Y3Tl3N2 [P-3m1], (11-20) surface
functional: ML-DFT (r2SCAN)
E$_{vac}$ − E$_F$: 3.26 eV